Machine-learning estimates, not calculations

When Ca on Cd's site next to interstitial Mn in cubic CdTe is calculated with estimated HSE06 (remark: shallow levels aren't counted), the position of the +2/+1 level above the VBM is 0.39 eV.
We ran ML-HSE06 on carbon on the oxygen site paired with a Cu_i interstitial in sinoite (Si2N2O) (remark: shallow levels aren't counted) and found that its transition level for +1/0 relative to the VBM is 1.87 eV.